In place of calculations or measurements, all entries below give a machine-learned model's estimate of what the named method would yield. Some random noise has been added.

The ML-r2SCAN result for the impurity-modified work of separation of AgMg(110) bonded to rhombohedral MoB2-type MoB2(10-14) with a sheet density of 4.3e14 H atoms per cm² in between (remark: not checked against measurements) is 1.76 J/m2.
The relaxed interfacial work of separation obtained with ML-r2SCAN+rVV10 for Ir(111) in contact with B-ended aluminium diboride-type VB2(0001) across an interface containing F at 3.7 atoms per nm² (remark: this method has passed no lab check, and failed one on pairs that react) is about 1.24 J/m2.
For the energy of segregation (dopant at the optimal interface site minus dopant in the semiconductor) for As occupying one Si site in the interfacial region of Cu3Se2/Si(110) (remark: an idealized interface), the ML-r2SCAN value is -1.07 eV.
In this work, the interfacial work of separation for the interface between In(101) and B-type pentoxide-type Ta2O5(111) containing 2.0 O atoms per square nanometre (remark: not checked against measurements) at the ML-r2SCAN level is 0.6 J/m2.
ML-HSE06 puts the defect-pair binding energy (all species neutral, positive for attraction) for cubic BN with a single Ti interstitial sitting right next to a single Li atom replacing B at about 9.56 eV.
Property: segregation energy (negative when the best interface site is more stable than a site inside the semiconductor); system: Hf at an interstitial site at the interface of Si(110) with an overlayer of Be (remark: an idealized interface); ML-r2SCAN value: -2.7 eV.
Within ML-r2SCAN, the work of separation (relaxed separated slabs minus the joined interface, per unit area, with the impurity on its preferred side) for TaN-ended tungsten carbide-type TaN(10-11) covered first with Mg at a coverage of 0.67 ML and then with K(110) (remark: not checked against measurements) comes to 0.5 J/m2.
